Estimated by a model fitted to DFT

At the estimated r2SCAN+rVV10 level, I4/mcm Mo2B(001) on P63/mmc Zr(0001) shows a work of separation W_sep of 4.7 J/m2.
At the estimated r2SCAN+rVV10 level, I4/mcm Nb5Si3(100) on P41212 SiO2(001) (remark: this method failed a lab check: work of separation) shows a work of separation W_sep of 2.49 J/m2.
According to estimated r2SCAN+rVV10, P63/mmc Hf(0001) on P21/c MoO2(10-1) has a work of separation W_sep of 4.1 J/m2.
According to estimated r2SCAN+rVV10, ScSi(010) on top of cubic LaAlO3(110) (remark: this method failed a lab check: work of separation) has a work of separation W_sep of 1.92 J/m2.
According to estimated r2SCAN+rVV10, FeCo(110) on top of ScSi(111) has a work of separation W_sep of 3.3 J/m2.
At the estimated r2SCAN+rVV10 level, YPd3(111) on top of YPt3(111) shows a work of separation W_sep of 3.82 J/m2.
At the estimated r2SCAN+rVV10 level, PtCoO2(0001) on top of YAlO3(100) (remark: this method failed a lab check: work of separation) shows a work of separation W_sep of 2.7 J/m2.
According to estimated r2SCAN+rVV10, Hf3AlN(010) on top of Sn(110) has a work of separation W_sep of 2.94 J/m2.
At the estimated r2SCAN+rVV10 level, Cu15Si4(100) on top of AuZn(100) shows a work of separation W_sep of 2.7 J/m2.
At the estimated r2SCAN+rVV10 level, MnPd(101) on top of BAs(110) (remark: this method failed a lab check: work of separation) shows a work of separation W_sep of 2.11 J/m2.
According to estimated r2SCAN+rVV10, ZrH2(112) on top of Au(110) has a work of separation W_sep of 2.59 J/m2.
According to estimated r2SCAN+rVV10, TcP3(100) on top of AlGaN2(010) [wurtzite (10-10)] has a work of separation W_sep of 2.51 J/m2.